## amorphous Hf₃₃Al₁₅B₁₈H₃₄ (density 2.367 g/cm³)
ML-r2SCAN results
remark: a learned potential made the glass
ε(0): 16.7

## amorphous Al₅₃H₄₇ (density 2.019 g/cm³)
ML-r2SCAN results
remark: a learned potential made the glass
ε(0): 11.6